Estimates, from a fitted model

# ML-estimated compression modulus [gigapascals]; ML-estimated room-temperature thermal conductivity [W m⁻¹ K⁻¹]
LaFeTe3 50 0.9
NdCsSe$_2$O$_6$ 33 1.2
FeCa$_2$O$_3$ 110 4.4
BiBeO$_2$Br 45 1.5
Ru$_3$B 310 18
Mn$_{0.85}$Ca$_{0.15}$Te 36 1.6
NH$_4$Sb$_4$O$_6$Cl 30 1.1
WMoFeMgO$_8$ 100 2.2
Mo$_3$Sb$_{2.84}$Te$_{4.16}$ 67 3.2
Sr$_{0.26}$Ca$_{0.74}$Fe$_2$As$_2$ 65 2.5
CeYb$_4$LaS$_2$O$_7$ 110 2.7
Mg$_{0.96}$Co$_{0.04}$O 170 18
Co$_2$BaSe$_3$ 40 1.4
In$_{0.539}$Nb$_{2.8}$Hf$_{0.2}$Te$_4$ 75 1.4
Rh$_2$Co$_2$Y 160 19
ZrFe$_4$As$_{12}$ 130 3.1